Machine-learning estimates:

At the ML-DFT (r2SCAN) level, Zr2Zn4AgPd2 (P41) shows a figure of merit ρλ along the optimal transport axis of 17 ×10⁻¹⁶ Ω m².